ML-HSE06 + spin-orbit coupling predicts that In<sub>0.625</sub>Al<sub>0.25</sub>Ga<sub>0.125</sub>P/GaP, pseudomorphic on GaAs(001) (remark: this method failed a lab check) has a CBO (GaP relative to In<sub>0.625</sub>Al<sub>0.25</sub>Ga<sub>0.125</sub>P) of -0.22 eV. ML-HSE06 + spin-orbit coupling predicts that InAs/Al<sub>0.75</sub>Ga<sub>0.25</sub>As<sub>0.25</sub>Sb<sub>0.75</sub>, pseudomorphic on GaSb(001) (remark: this method failed a lab check) has a CBO (Al<sub>0.75</sub>Ga<sub>0.25</sub>As<sub>0.25</sub>Sb<sub>0.75</sub> relative to InAs) of 1.27 eV. ML-HSE06 + spin-orbit coupling predicts that In<sub>x</sub>Ga<sub>1−x</sub>As (x = 0.875)/In<sub>0.25</sub>Al<sub>0.25</sub>Ga<sub>0.5</sub>As<sub>0.4375</sub>Sb<sub>0.5625</sub>, pseudomorphic on GaSb(001) (remark: this method failed a lab check) has a CBO (In<sub>0.25</sub>Al<sub>0.25</sub>Ga<sub>0.5</sub>As<sub>0.4375</sub>Sb<sub>0.5625</sub> relative to In<sub>0.875</sub>Ga<sub>0.125</sub>As) of 0.70 eV. ML-HSE06 + spin-orbit coupling predicts that GaAs<sub>1−x</sub>Sb<sub>x</sub> (x = 0.3125)/AlAs, pseudomorphic on InP(001) (remark: this method failed a lab check) has a CBO (AlAs relative to GaAs<sub>0.6875</sub>Sb<sub>0.3125</sub>) of 0.26 eV. ML-HSE06 + spin-orbit coupling predicts that Ge/GaAs<sub>1−x</sub>P<sub>x</sub> (x = 0.1875), pseudomorphic on Ge(001) (remark: this method failed a lab check) has a CBO (GaAs<sub>0.8125</sub>P<sub>0.1875</sub> relative to Ge) of 0.08 eV. ML-HSE06 + spin-orbit coupling gives In<sub>x</sub>Ga<sub>1−x</sub>As (x = 0.4375)/In<sub>0.125</sub>Al<sub>0.875</sub>P<sub>0.6875</sub>Sb<sub>0.3125</sub>, pseudomorphic on Al<sub>0.3125</sub>Ga<sub>0.6875</sub>P(001) (remark: this method failed a lab check) a CBO (In<sub>0.125</sub>Al<sub>0.875</sub>P<sub>0.6875</sub>Sb<sub>0.3125</sub> relative to In<sub>0.4375</sub>Ga<sub>0.5625</sub>As) of -0.08 eV. ML-HSE06 + spin-orbit coupling gives GaAs0.875Sb0.125/In0.75Al0.25As on InP(001) (remark: this method failed a lab check) a CBO (In<sub>0.75</sub>Al<sub>0.25</sub>As relative to GaAs<sub>0.875</sub>Sb<sub>0.125</sub>) of -0.01 eV. ML-HSE06 + spin-orbit coupling gives In<sub>0.5625</sub>Ga<sub>0.4375</sub>P<sub>0.375</sub>Sb<sub>0.625</sub>/In<sub>0.625</sub>Al<sub>0.375</sub>As<sub>0.5</sub>Sb<sub>0.5</sub>, pseudomorphic on InAs(001) (remark: this method failed a lab check) a CBO (In<sub>0.625</sub>Al<sub>0.375</sub>As<sub>0.5</sub>Sb<sub>0.5</sub> relative to In<sub>0.5625</sub>Ga<sub>0.4375</sub>P<sub>0.375</sub>Sb<sub>0.625</sub>) of 0.15 eV. ML-HSE06 + spin-orbit coupling predicts that In<sub>0.125</sub>Al<sub>0.1875</sub>Ga<sub>0.6875</sub>N/In<sub>0.0625</sub>Al<sub>0.375</sub>Ga<sub>0.5625</sub>N, pseudomorphic on GaN(0001) (remark: this method failed a lab check) has a CBO (In<sub>0.0625</sub>Al<sub>0.375</sub>Ga<sub>0.5625</sub>N relative to In<sub>0.125</sub>Al<sub>0.1875</sub>Ga<sub>0.6875</sub>N) of 0.39 eV. ML-HSE06 + spin-orbit coupling gives Zn<sub>0.9375</sub>Cd<sub>0.0625</sub>S<sub>0.375</sub>Te<sub>0.625</sub>/AlAs, pseudomorphic on InP(001) (remark: this method failed a lab check) a CBO (AlAs relative to Zn<sub>0.9375</sub>Cd<sub>0.0625</sub>S<sub>0.375</sub>Te<sub>0.625</sub>) of -0.11 eV. ML-HSE06 + spin-orbit coupling gives Al<sub>0.0625</sub>Ga<sub>0.9375</sub>As<sub>0.1875</sub>Sb<sub>0.8125</sub>/In<sub>0.9375</sub>Ga<sub>0.0625</sub>As<sub>0.875</sub>P<sub>0.125</sub>, pseudomorphic on InAs<sub>0.6875</sub>P<sub>0.3125</sub>(110) (remark: this method failed a lab check) a CBO (In<sub>0.9375</sub>Ga<sub>0.0625</sub>As<sub>0.875</sub>P<sub>0.125</sub> relative to Al<sub>0.0625</sub>Ga<sub>0.9375</sub>As<sub>0.1875</sub>Sb<sub>0.8125</sub>) of -0.74 eV. ML-HSE06 + spin-orbit coupling gives AlAs0.25Sb0.75/MgS0.5Se0.375Te0.125 on AlAs0.1875Sb0.8125(001) (remark: this method failed a lab check) a CBO (MgS<sub>0.5</sub>Se<sub>0.375</sub>Te<sub>0.125</sub> relative to AlAs<sub>0.25</sub>Sb<sub>0.75</sub>) of -0.13 eV. ML-HSE06 + spin-orbit coupling predicts that InAs<sub>1−x</sub>P<sub>x</sub> (x = 0.375)/ZnSe<sub>1−x</sub>Te<sub>x</sub> (x = 0.1875), pseudomorphic on GaAs(110) (remark: this method failed a lab check) has a CBO (ZnSe<sub>0.8125</sub>Te<sub>0.1875</sub> relative to InAs<sub>0.625</sub>P<sub>0.375</sub>) of 0.61 eV. ML-HSE06 + spin-orbit coupling gives GaSb/Al<sub>0.3125</sub>Ga<sub>0.6875</sub>P<sub>0.125</sub>Sb<sub>0.875</sub>, pseudomorphic on GaSb(001) (remark: this method failed a lab check) a CBO (Al<sub>0.3125</sub>Ga<sub>0.6875</sub>P<sub>0.125</sub>Sb<sub>0.875</sub> relative to GaSb) of 0.16 eV. ML-HSE06 + spin-orbit coupling predicts that GaAs<sub>1−x</sub>P<sub>x</sub> (x = 0.125)/InP, pseudomorphic on GaAs(001) (remark: this method failed a lab check) has a CBO (InP relative to GaAs<sub>0.875</sub>P<sub>0.125</sub>) of -0.21 eV. ML-HSE06 + spin-orbit coupling gives Zn0.4375Mg0.5625S0.6875Te0.3125/Zn0.6875Mg0.3125S0.8125Te0.1875 on ZnSe(001) (remark: this method failed a lab check) a CBO (Zn<sub>0.6875</sub>Mg<sub>0.3125</sub>S<sub>0.8125</sub>Te<sub>0.1875</sub> relative to Zn<sub>0.4375</sub>Mg<sub>0.5625</sub>S<sub>0.6875</sub>Te<sub>0.3125</sub>) of -0.14 eV. ML-HSE06 + spin-orbit coupling gives Al<sub>x</sub>Ga<sub>1−x</sub>As (x = 0.625)/Al<sub>0.3125</sub>Ga<sub>0.6875</sub>As<sub>0.9375</sub>Sb<sub>0.0625</sub>, pseudomorphic on ZnTe(001) (remark: this method failed a lab check) a CBO (Al<sub>0.3125</sub>Ga<sub>0.6875</sub>As<sub>0.9375</sub>Sb<sub>0.0625</sub> relative to Al<sub>0.625</sub>Ga<sub>0.375</sub>As) of -0.26 eV. ML-HSE06 + spin-orbit coupling predicts that Sn<sub>1−x</sub>Ge<sub>x</sub> (x = 0.5)/Ge, pseudomorphic on Si<sub>0.6875</sub>Ge<sub>0.3125</sub>(001) (remark: this method failed a lab check) has a CBO (Ge relative to Sn<sub>0.5</sub>Ge<sub>0.5</sub>) of 0.25 eV. ML-HSE06 + spin-orbit coupling gives Ge/Si0.46875Ge0.53125 on GaAs(110) (remark: this method failed a lab check) a CBO (Si<sub>0.46875</sub>Ge<sub>0.53125</sub> relative to Ge) of -0.12 eV. ML-HSE06 + spin-orbit coupling predicts that CdTe/Zn<sub>x</sub>Cd<sub>1−x</sub>Se (x = 0.25), pseudomorphic on ZnTe(001) (remark: this method failed a lab check) has a CBO (Zn<sub>0.25</sub>Cd<sub>0.75</sub>Se relative to CdTe) of -0.63 eV. ML-HSE06 + spin-orbit coupling gives Zn0.5625Cd0.0625Mg0.375S0.125Te0.875/InAs on GaAs(110) (remark: this method failed a lab check) a CBO (InAs relative to Zn<sub>0.5625</sub>Cd<sub>0.0625</sub>Mg<sub>0.375</sub>S<sub>0.125</sub>Te<sub>0.875</sub>) of -0.83 eV. ML-HSE06 + spin-orbit coupling gives Al0.125Ga0.875As/Al0.4375Ga0.5625As on AlAs0.25P0.75(001) (remark: this method failed a lab check) a CBO (Al<sub>0.4375</sub>Ga<sub>0.5625</sub>As relative to Al<sub>0.125</sub>Ga<sub>0.875</sub>As) of 0.00 eV. ML-HSE06 + spin-orbit coupling predicts that Si<sub>0.46875</sub>Ge<sub>0.5</sub>Sn<sub>0.03125</sub>/Si<sub>1−x</sub>Ge<sub>x</sub> (x = 0.53125), pseudomorphic on Si<sub>0.59</sub>Ge<sub>0.41</sub>(001) (remark: this method failed a lab check) has a CBO (Si<sub>0.46875</sub>Ge<sub>0.53125</sub> relative to Si<sub>0.46875</sub>Ge<sub>0.5</sub>Sn<sub>0.03125</sub>) of 0.01 eV. ML-HSE06 + spin-orbit coupling predicts that Hg<sub>0.6875</sub>Zn<sub>0.1875</sub>Mg<sub>0.125</sub>S<sub>0.0625</sub>Te<sub>0.9375</sub>/CdSe<sub>1−x</sub>Te<sub>x</sub> (x = 0.625), pseudomorphic on CdTe(001) (remark: this method failed a lab check) has a CBO (CdSe<sub>0.375</sub>Te<sub>0.625</sub> relative to Hg<sub>0.6875</sub>Zn<sub>0.1875</sub>Mg<sub>0.125</sub>S<sub>0.0625</sub>Te<sub>0.9375</sub>) of 0.41 eV.